Surrogate-model predictions

monoclinic ZrO$_{2}$ [P2$_{1}$/c], Li-Ba pair (LiZr–BaZr) by ML-hybrid DFT (HSE06) (remark: shallow levels aren't counted) -> (0/-) charge transition level above the VBM 1 eV
beta-Ga$_{2}$O$_{3}$, Sc-Ni pair (ScGa–NiGa) by ML-hybrid DFT (HSE06) (remark: shallow levels aren't counted) -> (+/0) charge transition level above the VBM 1.08 eV
fluorite CaF$_{2}$, Ti-Ga pair (TiCa–GaF) by ML-estimated hybrid DFT (HSE06) (remark: shallow levels aren't counted) -> (-/2-) charge transition level above the VBM 9.17 eV
α-Al$_{2}$O$_{3}$ [R$\bar{3}$c], Nb-Ca pair (NbAl–CaAl) by ML-hybrid DFT (HSE06) (remark: shallow levels aren't counted) -> (3+/2+) charge transition level above the VBM 0.03 eV
baddeleyite-type HfO$_{2}$, F-Cu pair (FO–CuHf) by surrogate hybrid DFT (HSE06) (remark: shallow levels aren't counted) -> (0/-) charge transition level above the VBM 1.66 eV
4H-SiC, S-F pair (SC–FSi) by estimated hybrid DFT (HSE06) (remark: shallow levels aren't counted) -> (3+/2+) charge transition level above the VBM 0.66 eV
beta-Si3N4 [P63/m], Ta on Si's site next to Zr on Si's site by surrogate hybrid DFT (HSE06) (remark: shallow levels aren't counted) -> (0/-) charge transition level above the VBM 3.99 eV
wurtzite GaN [P63mc], interstitial Be next to interstitial N by surrogate hybrid DFT (HSE06) (remark: shallow levels aren't counted) -> (3+/2+) charge transition level above the VBM 0.14 eV
ordered Hf$_{0.5}$Zr$_{0.5}$O$_{2}$ [Pc], La-I pair (LaZr–IO), an ordered alloy by ML-hybrid DFT (HSE06) (remark: shallow levels aren't counted) -> (4+/2+) charge transition level above the VBM 0.77 eV
InGaZnO$_{4}$ [P2/m], vacancy-P pair (VGa–PGa), an ordered alloy by estimated hybrid DFT (HSE06) (remark: shallow levels aren't counted) -> (2+/0) charge transition level above the VBM 1.03 eV
rutile GeO2 [P42/mnm], I on O's site next to Ta on Ge's site by estimated hybrid DFT (HSE06) (remark: shallow levels aren't counted) -> (3+/2+) charge transition level above the VBM 0.16 eV
α-quartz SiO$_{2}$, Te-Hf pair (TeO–HfSi) by ML-estimated hybrid DFT (HSE06) (remark: shallow levels aren't counted) -> (2+/+) charge transition level above the VBM 1.56 eV
diamond cubic Si, Zn-Cd pair (ZnSi–CdSi) by surrogate hybrid DFT (HSE06) (remark: shallow levels aren't counted) -> (-/2-) charge transition level above the VBM 0.86 eV
anatase (TiO$_{2}$), Cu-Al pair ($\mathrm{Cu_{i}}$–$\mathrm{Al_{Ti}}$) by ML-hybrid DFT (HSE06) (remark: shallow levels aren't counted) -> (2+/+) charge transition level above the VBM 0.73 eV
Si2N2O [Cmc21], vacancy of N next to interstitial K by surrogate hybrid DFT (HSE06) (remark: shallow levels aren't counted) -> (2+/+) charge transition level above the VBM 1.89 eV
wurtzite AlN, As-As pair (AsN–AsN) by estimated hybrid DFT (HSE06) (remark: shallow levels aren't counted) -> (+/0) charge transition level above the VBM 1.97 eV
bixbyite In$_{2}$O$_{3}$ [Ia$\bar{3}$], O-Br pair ($\mathrm{O_{i}}$–$\mathrm{Br_{O}}$) by estimated hybrid DFT (HSE06) (remark: shallow levels aren't counted) -> (4+/3+) charge transition level above the VBM 0.21 eV
zincblende ZnS, Cr-O pair ($\mathrm{Cr_{i}}$–$\mathrm{O_{S}}$) by ML-hybrid DFT (HSE06) (remark: shallow levels aren't counted) -> (+/0) charge transition level above the VBM 2.16 eV